In place of calculations or measurements, all entries below give a machine-learned model's estimate of what the named method would yield. Some random noise has been added.

Estimated dopant segregation energy (positive if the dopant prefers the semiconductor interior to every interface site) for substitutional Sn on the Ge site at the interface of Ge(001) with an overlayer of NiSi (MnP type) (remark: an idealized interface) (ML-r2SCAN): about -0.1 eV.
Entry for one S atom in place of a host Si atom where amorphous SiO1.22N0.52 meets SiGe(001) (remark: an idealized interface; a learned potential made the glass): ML-r2SCAN segregation energy (final minus initial energy as the dopant leaves the semiconductor interior for the best interface site) = about -1.7 eV.
In ML-r2SCAN, the segregation energy (best interface site versus semiconductor bulk, negative values favour pile-up) associated with P on a host lattice site at the buried interface of Ni3B-covered SiGe(110) (remark: an idealized interface) is -0.80 eV.
The ML-r2SCAN value of the interface segregation energy for a single Ag interstitial at the plane of contact between amorphous Zr0.6Tm0.4O1.54N0.17 and Si(001) (remark: an idealized interface; a learned potential made the glass) is -2.61 eV.
For Si substituting for Ge sitting between the Nb film and the Ge(111) surface (remark: an idealized interface), the segregation energy (negative when the best interface site is more stable than a site inside the semiconductor) expected from ML-r2SCAN is -0.28 eV.
We consider an interstitial Au atom at the interface that Si(111) forms with LaH2 (relaxed from COD 1538926) (remark: an idealized interface), for which the ML-r2SCAN dopant segregation energy (positive if the dopant prefers the semiconductor interior to every interface site) is about -1.71 eV.
For a system consisting of the Al_i defect at the buried interface of TaB2 (AlB2 type)-covered Si(110) (remark: an idealized interface), the ML-r2SCAN interfacial segregation energy (energy at the preferred interface site, taking the semiconductor interior as zero) is -2.4 eV.
Property: bulk-to-interface segregation energy; system: the Re/Si(001) heterointerface hosting the Ru interstitial (remark: an idealized interface); ML-r2SCAN value: -2.18 eV.
Here the interfacial segregation energy (energy at the preferred interface site, taking the semiconductor interior as zero) for a single As atom replacing Ge at the interface between Ti5Si3 and Ge(110) (remark: an idealized interface) is given by ML-r2SCAN as about -1.30 eV.
